Estimates for ideal, clean interfaces

CoAl (100) [Pm-3m] on top of YB2 (10-10) [P6/mmm]
functional: ML-estimated r2SCAN+rVV10
ideal work of separation: 6.49 J/m²

YGe (001) [Cmcm] on top of RbLuSe2 (0001) [R-3m]
functional: ML-estimated r2SCAN+rVV10
remark: this method failed a lab check: work of separation
ideal work of separation: 0.2 J/m²

V (110)/polar orthorhombic hafnia-structured HfO2 (110)
functional: ML-estimated r2SCAN+rVV10
remark: this method failed a lab check: a work of adhesion's change between two substrates
ideal work of separation: 2.58 J/m²

LuRh2 (110) [Fd-3m] on top of YZn (100) [Pm-3m]
functional: ML-estimated r2SCAN+rVV10
ideal work of separation: 4.08 J/m²

KHoS2 (10-14) [R-3m] on top of AlGaAs2 (100) [P-4m2] [zincblende (110)]
functional: ML-estimated r2SCAN+rVV10
ideal work of separation: 0.74 J/m²

Mo2GaC (0001) [P63/mmc] on top of ScPt3 (100) [Pm-3m]
functional: ML-estimated r2SCAN+rVV10
ideal work of separation: 5.12 J/m²

HoHg (110) [Pm-3m] on top of TiIr3 (110) [Pm-3m]
functional: ML-estimated r2SCAN+rVV10
ideal work of separation: 4.1 J/m²

MoSi2 (001) [I4/mmm] on top of Fe (110) [Im-3m]
functional: ML-estimated r2SCAN+rVV10
ideal work of separation: 4.48 J/m²

P-3m1 MgBe2N2(0001) on P63/mmc MgMoN2(10-10)
functional: ML-estimated r2SCAN+rVV10
ideal work of separation: 1.27 J/m²

HoTl (100) [Pm-3m] on top of RbF (100) [Fm-3m]
functional: ML-estimated r2SCAN+rVV10
remark: this method failed a lab check: work of separation
ideal work of separation: 0.63 J/m²

TiSb2 (110) [I4/mcm] on top of AlP (110) [F-43m]
functional: ML-estimated r2SCAN+rVV10
remark: this method failed a lab check: work of separation
ideal work of separation: 1.06 J/m²

HfIr3 (111) [Pm-3m] on top of LaRu2 (111) [Fd-3m]
functional: ML-estimated r2SCAN+rVV10
ideal work of separation: 3.98 J/m²

Fm-3m Pd(100) on R-3m TlSbTe2(01-12)
functional: ML-estimated r2SCAN+rVV10
remark: this method failed a lab check: work of separation
ideal work of separation: 2.53 J/m²

HfIr3 (111) [Pm-3m] on top of SrMnO3 (111) [Pm-3m]
functional: ML-estimated r2SCAN+rVV10
remark: this method failed a lab check: work of separation
ideal work of separation: 3.05 J/m²

PdTe2 (0001) [P-3m1] on top of PtSn (10-11) [P63/mmc]
functional: ML-estimated r2SCAN+rVV10
ideal work of separation: 1.45 J/m²

P-3m1 HfTe2(0001) on Pnma Pt2Ge3(001)
functional: ML-estimated r2SCAN+rVV10
ideal work of separation: 0.57 J/m²

C2/m Ni3Sn4(001) on P21/c ZrO2(111)
functional: ML-estimated r2SCAN+rVV10
remark: this method failed a lab check: work of separation
ideal work of separation: 0.77 J/m²

Pd3Sn (111) [Pm-3m] on top of TiIr3 (111) [Pm-3m]
functional: ML-estimated r2SCAN+rVV10
ideal work of separation: 4.22 J/m²

AgAlTe2 (110) [I-42d] on top of C (111) [Fd-3m]
functional: ML-estimated r2SCAN+rVV10
ideal work of separation: 2.08 J/m²

Ir (001)/PbO (001)
functional: ML-estimated r2SCAN+rVV10
remark: this method failed a lab check: a work of adhesion's change between two substrates
ideal work of separation: 1.3 J/m²

LiGa (110) [Fd-3m] on top of GdSb (100) [Fm-3m]
functional: ML-estimated r2SCAN+rVV10
ideal work of separation: 1.28 J/m²

YPt2 (100) [Fd-3m] on top of Rh2O3 (100) [Pbcn]
functional: ML-estimated r2SCAN+rVV10
remark: this method failed a lab check: work of separation
ideal work of separation: 3.18 J/m²

MoC (10-10) [P-6m2] on top of Tc (10-10) [P63/mmc]
functional: ML-estimated r2SCAN+rVV10
ideal work of separation: 5.42 J/m²

Cu2SnTe3 (121) [Imm2] on top of GeTe (11-20) [R3m]
functional: ML-estimated r2SCAN+rVV10
remark: this method failed a lab check: work of separation
ideal work of separation: 0.52 J/m²

Nd2O2S (0001) [P-3m1] on top of LaNbO4 (22-1) [C2/c]
functional: ML-estimated r2SCAN+rVV10
ideal work of separation: 1.33 J/m²

CuAu (001) [P4/mmm] on top of W2C (101) [Pbcn]
functional: ML-estimated r2SCAN+rVV10
ideal work of separation: 4.21 J/m²

Cmcm CaAg(001) on I-42m Cu2HgSiTe4(001)
functional: ML-estimated r2SCAN+rVV10
remark: this method failed a lab check: work of separation
ideal work of separation: 1.46 J/m²

P6/mmm CoSn(0001) on Cmcm CrB(111)
functional: ML-estimated r2SCAN+rVV10
ideal work of separation: 4.08 J/m²

Na (110)/BaSO4 (100)
functional: ML-estimated r2SCAN+rVV10
remark: this method failed a lab check: a work of adhesion's change between two substrates
ideal work of separation: 0.69 J/m²

Mg (0001) [P63/mmc] on top of CaMoO4 (001) [I41/a]
functional: ML-estimated r2SCAN+rVV10
remark: this method failed a lab check: work of separation
ideal work of separation: 0.8 J/m²

PtGe (011) [Pnma] on top of IrGe (011) [Pnma]
functional: ML-estimated r2SCAN+rVV10
ideal work of separation: 3.13 J/m²

Y2BiO2 (103) [I4/mmm] on top of Ar (100) [Fm-3m]
functional: ML-estimated r2SCAN+rVV10
remark: this method failed a lab check: work of separation
ideal work of separation: 0.17 J/m²